Rough figures, taken from calculations and perturbed at random.

Estimated shift of the VBO and CBO (In$_{0.5}$Ga$_{0.5}$P − GaAs) for As- or P-site Sb at the In$_{0.5}$Ga$_{0.5}$P-on-GaAs(001) interface (incorporated dose: 0.78x10^14 at/cm2) (approximate DFT (r2SCAN)): -0.01 eV.
Checked the approximate DFT (r2SCAN) band offset shift (Ge − Si) for substitutional C on Ge or Si sites at the Ge/Si(110) interface (incorporated dose: 1.59x10^14 at/cm2) and got 0.00 eV.
For O as an interstitial at the interface of Si0.5Ge0.5 on Si(111) (1.95×10¹⁴ per cm²) (remark: the alloy is an ordered stand-in), the shift in band alignment of Si$_{0.5}$Ge$_{0.5}$ with respect to silicon at the approximate hybrid DFT (HSE06) level of theory is about -0.02 eV.
Applied to the Si$_{0.5}$Ge$_{0.5}$/Si(110) heterojunction with Pb on an interfacial Ge or Si site (incorporated dose: 1.19x10^14 at/cm2) (remark: the alloy is an ordered stand-in), approximate hybrid DFT (HSE06) gives the shift in band alignment of Si$_{0.5}$Ge$_{0.5}$ with respect to silicon as -0.02 eV.
As for B in place of Al or In at the interface of In0.5Al0.5As on InP(001) (1.43×10¹⁴ per cm²), the shift of the VBO and CBO (In$_{0.5}$Al$_{0.5}$As − InP) with approximate DFT (r2SCAN) comes out at 0.00 eV.
Based on approximate DFT (r2SCAN), the shift in band alignment of germanium with respect to Si$_{0.25}$Ge$_{0.75}$ for Pb in place of Ge or Si at the interface of Ge on Si0.25Ge0.75(001) (1.59×10¹⁴ per cm²) (remark: the alloy is an ordered stand-in) is estimated at 0.00 eV.
Based on approximate hybrid DFT (HSE06), the shift in band alignment of germanium with respect to Si$_{0.25}$Ge$_{0.75}$ for Sn_Ge or Sn_Si at the Ge/Si$_{0.25}$Ge$_{0.75}$(001) heterointerface (incorporated dose: 1.59x10^14 at/cm2) (remark: the alloy is an ordered stand-in) is estimated at about 0.01 eV.
Result for Pb substituting for Si at the interface between GaP and the Si(001) substrate (incorporated dose: 0.84x10^14 at/cm2), approximate DFT (r2SCAN) level, shift in band alignment of GaP with respect to silicon: about 0.06 eV.
Evaluating the shift of the VBO and CBO (In$_{0.5}$Al$_{0.5}$As − InP) for Al- or In-site B at the In$_{0.5}$Al$_{0.5}$As-on-InP(001) interface (incorporated dose: 1.43x10^14 at/cm2) with approximate DFT (r2SCAN) gives 0.0 eV.
For B substituting for Al, Ga or In at the In$_{0.5}$Al$_{0.5}$As/In$_{0.5}$Ga$_{0.5}$As(001) interface (incorporated dose: 1.44x10^14 at/cm2), the approximate hybrid DFT (HSE06) shift of the VBO and CBO (In$_{0.5}$Al$_{0.5}$As − In$_{0.5}$Ga$_{0.5}$As) is about 0.00 eV.
When Sn substituting for Si at the interface between GaP and the Si(001) substrate (incorporated dose: 1.69x10^14 at/cm2) is treated with approximate hybrid DFT (HSE06), the shift in band alignment of GaP with respect to silicon is about 0.0 eV.
